Surrogate-model predictions

Fm-3m CaS(100) on I4/mmm Ba2ZnN2(101)
functional: estimated r²SCAN+rVV10
work of separation: 0.49 J/m²

thulium(0001) [P6$_{3}$/mmc]/RbYS$_{2}$(0001) [R$\bar{3}$m] junction
functional: estimated r²SCAN+rVV10
remark: this method failed a lab check: work of separation
work of separation: 0.28 J/m²

TaRu(101) [P4/mmm]/TiW(110) [Fd$\bar{3}$m] [bcc (110)] junction
functional: estimated r²SCAN+rVV10
work of separation: 5.68 J/m²

magnesium oxide (100) [Fm$\bar{3}$m]/Mg$_{3}$Nb$_{6}$O$_{11}$(0001) [P$\bar{3}$m1] junction
functional: estimated r²SCAN+rVV10
work of separation: 0.95 J/m²

molybdenum diphosphide (010) [Cmc2$_{1}$]/calcium tungstate (001) [I4$_{1}$/a] junction
functional: estimated r²SCAN+rVV10
remark: this method failed a lab check: work of separation
work of separation: 0.28 J/m²

YbIn(110) [Pm$\bar{3}$m]/zinc diarsenide (100) [P2$_{1}$/c] junction
functional: estimated r²SCAN+rVV10
remark: this method failed a lab check: work of separation
work of separation: 1.34 J/m²

hafnium oxide (110) [Fm$\bar{3}$m]/aluminum nitride (11$\bar{2}$0) [P6$_{3}$mc] junction
functional: estimated r²SCAN+rVV10
work of separation: 2.24 J/m²

titanium(0001) [P6$_{3}$/mmc]/VRh$_{3}$(110) [Pm$\bar{3}$m] junction
functional: estimated r²SCAN+rVV10
work of separation: 5.56 J/m²

Pnma Pt2Ge3(100) on P4/mmm FeNi(001)
functional: estimated r²SCAN+rVV10
work of separation: 3.08 J/m²

Pt$_{3}$Sn(111)–sodium oxide (111) interface
functional: estimated r²SCAN+rVV10
remark: this method failed a lab check: a work of adhesion's change between two substrates
work of separation: 0.79 J/m²

I-42m V3S(110) on P212121 KAs(001)
functional: estimated r²SCAN+rVV10
remark: this method failed a lab check: work of separation
work of separation: 0.65 J/m²

Fm-3m Pb(100) on Fm-3m Cu(111)
functional: estimated r²SCAN+rVV10
work of separation: 1.81 J/m²

Hf$_{5}$Ge$_{3}$(10$\bar{1}$0) [P6$_{3}$/mcm]/scandium monoselenide (100) [Fm$\bar{3}$m] junction
functional: estimated r²SCAN+rVV10
work of separation: 1.89 J/m²

indium bismuthide (001) [P4/nmm]/MgAu(100) [Pm$\bar{3}$m] junction
functional: estimated r²SCAN+rVV10
work of separation: 1.02 J/m²

yttrium dihydride (110) [Fm$\bar{3}$m]/FeAl$_{6}$(100) [Cmcm] junction
functional: estimated r²SCAN+rVV10
work of separation: 1.89 J/m²

titanium aluminide (101)–molybdenum disilicide (001) interface
functional: estimated r²SCAN+rVV10
remark: this method has passed no lab check, and failed one on pairs that react
work of separation: 3.54 J/m²

YRh$_{2}$(110) [Fd$\bar{3}$m]/cadmium diphosphide (100) [Pna2$_{1}$] junction
functional: estimated r²SCAN+rVV10
remark: this method failed a lab check: work of separation
work of separation: 2.53 J/m²

BST50(110) [I4mm] [perovskite (100)]/strontium orthotitanate (001) [I4/mmm] junction
functional: estimated r²SCAN+rVV10
work of separation: 2.97 J/m²

lutetium niobate (22$\bar{1}$) [C2/c]/Ho$_{2}$O$_{2}$Se(0001) [P$\bar{3}$m1] junction
functional: estimated r²SCAN+rVV10
work of separation: 1.66 J/m²

Ba$_{2}$ZrS$_{4}$(001) [I4/mmm]/Sr$_{3}$GeO(010) [Pnma] junction
functional: estimated r²SCAN+rVV10
work of separation: 0.98 J/m²

Ti$_{5}$Se$_{4}$(100) [I4/m]/calcium chromate (101) [I4$_{1}$/amd] junction
functional: estimated r²SCAN+rVV10
remark: this method failed a lab check: work of separation
work of separation: 0.96 J/m²

C2/c MgGeO3(11-1) on I4/mmm Cs2HgO2(101)
functional: estimated r²SCAN+rVV10
work of separation: 1.13 J/m²

BaPd(111) [Cmcm]/LaPd$_{3}$(100) [Pm$\bar{3}$m] junction
functional: estimated r²SCAN+rVV10
work of separation: 2.33 J/m²

Pnma IrSi(101) on Fm-3m Ag(111)
functional: estimated r²SCAN+rVV10
work of separation: 2.41 J/m²